Surrogate-model predictions

When the Sc_Al-Zn_Al pair in α-Al2O3 is calculated with estimated HSE06, the fixed-charge binding energy (q = +1) is 0.23 eV. When O hopping via vacancies in NiSi [Pnma] (orthorhombic, on Si's site, paired with a vacancy of Si) is calculated with ML-estimated r2SCAN, the migration enthalpy is 1.47 eV. When W substituting for B adjacent to a single W atom replacing B in zinc-blende BAs is calculated with ML-estimated HSE06 (remark: shallow levels aren't counted), the transition level above valence band (+2/+1) is 0.84 eV. We ran ML-predicted HSE06 on O substituting for N directly beside the O monovacancy in sinoite (Si2N2O) (remark: shallow levels aren't counted) and found that its location of ε(+3/+1) above the valence band edge is 0.54 eV. When Li at an interstitial site immediately neighbouring the F_O substitutional defect in wurtzite ZnO is calculated with estimated HSE06, the association energy for F_O(+1) + Li_i(+1) → F_O–Li_i(+2) is -0.54 eV. When the nearest-neighbour pair of Ca at a site normally held by Zr and Ta occupying one Zr site in Hf0.5Zr0.5O2 in hafnia's polar orthorhombic form, with Hf and Zr in alternate (001) planes is calculated with surrogate HSE06, the binding energy, neutral complex from neutral partners is 3.62 eV. When the B_C-Pd_Si complex in 3C-SiC is calculated with surrogate HSE06 (remark: shallow levels aren't counted), the ε(0/-1) above the valence band maximum is 1.18 eV. When the K_i defect and the F_O substitutional defect side by side in β-Ga2O3 is calculated with ML-HSE06, the binding energy (positive if they attract) (F_O(+1) + K_i(+1) → F_O–K_i(+2)) is -0.36 eV. When a nearest-neighbor pair of W in place of one Hf atom and Se replacing an O atom in polar orthorhombic HfO2 is calculated with ML-estimated HSE06, the complex binding energy, Se_O(0) + W_Hf(-6) → Se_O–W_Hf(-6) is 1.13 eV. We ran ML-HSE06 on a complex of substitutional Mg on the Ti sublattice and Ta substituting for Ti in tetragonal SrTiO3 and found that its energy gain upon Mg_Ti(0) + Ta_Ti(+1) → Mg_Ti–Ta_Ti(+1) is 0.04 eV. We ran estimated r2SCAN on migration of interstitial Hf in WS2 [P63/mmc] (bulk 2H, charge 0) and found that its long-range migration barrier is 1.56 eV. We ran ML-predicted HSE06 on a nearest-neighbor pair of a Sr_W substitution and a Nb_W substitution in bulk 2H-WSe2 (remark: shallow levels aren't counted) and found that its position of the 0/-1 level above the VBM is 0.44 eV.